ML-DFT-r2SCAN gives a NbSi₂/GaAs (100) stack an interfacial energy γ of 1.5 J m⁻².